{"compound": "Ca3CdSe3S", "space_group": "Pm-3m, #221", "method": "ML-r2SCAN+rVV10", "remark": "without LO-TO splitting", "top zone-centre optical mode [1/cm]": 222}
{"compound": "Mo(110) on Li2O(111) (antifluorite structure)", "method": "ML-r2SCAN+rVV10 with HSE06 band edges", "electron Schottky barrier [eV]": 4.8}